ML-DFT-r2SCAN predicts that the (001) surface plane of LiAs₃O₈ in P2₁/c has a valence band maximum below the vacuum level of 8.34 eV.
ML-r2SCAN+rVV10 gives C₂₄H₁₆Mo₃N₄O₉ in C2 a ΔH_f of -0.37 eV per atom.
ML-DFT-HSE06 gives substitutional Mn on the Sn site in ZnSnP₂ (zinc tin phosphide) in I-42d (remark: further charges may be stable) an ε(0/−) − E_v of 0.31 eV.
ML-DFT-r2SCAN predicts that YZn12 in I4/mmm has an electron-phonon resistivity at 300 K of 9.8 uOhm cm.
ML-DFT-r2SCAN predicts that the (10-1) surface plane of Hf₂Pd₉Pt₃ in P-1 has a H adsorption energy (r2SCAN) of -0.69 eV.
ML-DFT-r2SCAN gives the (010) surface of Na3MoN3 in Cc (from the bulk band edges) a valence band maximum below the vacuum level of 2.86 eV.
ML-DFT-r2SCAN predicts that largely disordered NiMo on amorphous Al2O3 with 7 O/nm² between them (remark: a learned potential made the glass; this method failed a lab check) has an effective metal work function of 5.13 eV.
ML-r2SCAN+rVV10 predicts that In (101) on a pseudobrookite-type Ta₃N₅ (011) substrate (remark: this method failed a lab check) has a separation work of 0.82 J m-2.